Estimates, from a fitted model

Columns: ML-estimated thermal conductivity [W/(m K)]; ML-estimated bulk modulus B [GPa]; ML-estimated volume per atom [Å³]; ML-estimated heat of formation [eV per atom]
HfTl₂S₃, 0.78 31.4 25.2 -1.1
Ba₀.₀₅₀₂Ca₀.₉₅₃₈Cu₀.₉₈₂Co₀.₀₁₁Mn₀.₀₀₃Si₂O₆, 3.5 96 11.75 -2.8
AgCsSe, 0.59 21.5 32.6 -0.8
PbI4, 0.45 10.8 44.2 -0.32
Ba₇Al₄As₉, 1.1 41.3 30.0 -1.1
Li₃IrS₃, 2.3 42.8 16.52 -1.1
CdSnAg₂, 53 73 19.65 -0.04
Al₂As, 28 69 19.25 -0.28
Sm₃Al₅O₁₂, 8 181 11.13 -3.6
Lu₃Cu₀.₁Ga₄.₉O₁₂, 6.2 181 11.37 -2.9
Ba₃GaSb₃, 0.9 30.6 37.5 -1.0
Ti₆Cr₃CoPO₁₇, 2.4 181 10.72 -2.8
ErRhBr₆, 0.74 15.0 29.5 -1.3
Zn₀.₅₃Mn₀.₄₇O, 6.6 140 11.53 -1.9
orthorhombic GaFe₅O₉ [Cmc2₁, #36], 6.9 199 10.52 -1.8
Hg2Cd2MgO5, 3.6 95 14.12 -1.3
NaDyTe2, 1.7 31.4 31.5 -1.5
Tb₈Nd₉La₃Bi₆Sb₆, 5.7 59 30.0 -1.1
LaEr₃S₆, 1.5 78 23.2 -2.4
AgCuW, 36 176 14.90 0.25
BaAl2In2O7, 3.3 113 14.04 -2.8
cubic Y₂TiSiO₇ [Fd3̄m, #227], 2.4 193 11.01 -3.6
RbTa5Cd4O17, 1.4 155 13.44 -2.6
Rh₀.₁V₀.₉P, 5.7 173 13.44 -0.8